All results below come from a machine-learned surrogate that estimates what the named method would give; none is a calculation or measurement. Some random noise has been added.

Turning to P on Si's site next to interstitial Cu in zinc-blende SiGe (F-43m, an ordered alloy), the ML-estimated HSE06 complex binding energy for neutral pair from neutral constituents (> 0 is attractive) amounts to 0.76 eV.
The value we adopt for the ML-estimated HSE06 complex binding energy for neutral pair from neutral constituents (positive = bound) of substitutional Cu on the Si site next to substitutional vanadium on the Ge site in zinc-blende Si₀.₅Ge₀.₅ (ordered arrangement of the alloy atoms) is about 2.0 eV.
The pair binding energy for neutral pair from neutral constituents (energy released on pairing) obtained with ML-estimated HSE06 for Ta in an interstitial position paired with H at a substitutional site in α-germanium is 2.6 eV.
ML-estimated HSE06 puts the complex binding energy for neutral defects (positive if bound) for the Ti-Fe pair (Ti_{i}–Fe_{Ge}) in diamond-cubic germanium (Fd-3m, cubic) at 2.4 eV.
For the complex formed by zirconium in an interstitial position and carbon in an interstitial position in diamond cubic silicon, we find the ML-estimated HSE06 binding energy (positive if they attract) (between neutral defects) to be 1.7 eV.
As for interstitial Co bound to the dopant-decorated vacancy Se2V in Si-I (remark: all defects neutral), the stepwise interstitial binding energy with ML-estimated HSE06 comes out at 2.1 eV.
Note on the complex formed when an interstitial B atom joins a vacancy with one As on neighbouring lattice sites in diamond cubic elemental silicon (Fd-3m): interstitial binding energy (relative to the existing neutral cluster and a distant neutral interstitial, positive if bound) with ML-estimated HSE06 is 6.99 eV.
The ML-estimated HSE06 total binding energy for the vacancy-dopant cluster SBi3V in diamond-cubic Ge (Fd-3m) (remark: all defects neutral) is about 7.0 eV.
Based on ML-estimated HSE06, the Eb (energy released on pairing) for neutral pair from neutral constituents for a vacancy–Al defect pair (VGe–AlGe) in zincblende GeSi (ordered alloy) is estimated at 1.12 eV.
Within the ML-estimated HSE06 approximation, the Eb (neutral defects, energy cost of separating the pair) for interstitial Nb next to interstitial vanadium in zinc-blende SiGe (F-43m, an ordered alloy) takes the value 1.0 eV.
For a system consisting of the defect in diamond-cubic germanium made by adding a single Li interstitial to the vacancy-centred Sb4V cluster, the ML-estimated HSE06 trapping energy (energy released when the neutral cluster binds one more neutral interstitial) is 1.3 eV.
